Surrogate-model predictions

According to surrogate HSE06, the nearest-neighbour pair of the Cr_i defect and the Cl-on-C substitution in 4H-SiC (P63mc) has a binding energy for Cl_C(+3) + Cr_i(+1) → Cl_C–Cr_i(+4) of -1.4 eV.

At the estimated HSE06 level, the F_O substitutional defect paired with C at a site normally held by Hf at nearest-neighbour distance in monoclinic HfO2 (P21/c) shows an association energy for C_Hf(-4) + F_O(+1) → C_Hf–F_O(-3) of 1.76 eV.

At the surrogate HSE06 level, the Ni interstitial immediately neighbouring one Se atom in place of a host As atom in zinc-blende GaAs (F-43m) shows a binding energy of the pair in charge state +1 of 0.04 eV.

According to ML-predicted HSE06, an extra Na atom between lattice sites in the first coordination shell of one Sr atom in place of a host Ga atom in wurtzite GaN (P63mc) has a fixed-charge binding energy (q = +1) of 0.34 eV.